Estimated by a model fitted to DFT

- 4H-silicon carbide [P63mc, hexagonal], Li interstitial complexed with a Si-on-C antisite: estimated HSE06 (remark: shallow levels aren't counted) transition level ε(1+/1-) measured down from the CBM 0.12 eV
- α-quartz GeO2 [P3121], F on O's site next to S on O's site: ML-estimated HSE06 (remark: shallow levels aren't counted) transition level ε(3+/2+) measured down from the CBM 4.7 eV